## Ti19Se20 (space group P1, No. 1)
ML-r2SCAN results
volume: 18.1 Å³/atom

## ScNbPd (space group Cmcm, No. 63)
ML-r2SCAN results
volume: 18.0 Å³/atom

## Ti3Bi2(PO4)6 (space group R3, No. 146)
ML-r2SCAN results
volume: 13.7 Å³/atom

## Hf4Fe7ZnSi8 (space group I4/mcm, No. 140)
ML-r2SCAN results
volume: 13.5 Å³/atom

## Mg4Cu2O7 (space group C2/m, No. 12)
ML-r2SCAN results
volume: 10.00 Å³/atom

## Ba3BeCr6Pb9Br30O7 (space group I4/mmm, No. 139)
ML-r²SCAN+rVV10 results
volume: 26.9 Å³/atom

## Na4SnO4 (space group P-421c)
ML-r²SCAN+rVV10 results
volume: 14.4 Å³/atom

## EuMn3I8 (space group R-3m)
ML-r²SCAN+rVV10 results
volume: 36.7 Å³/atom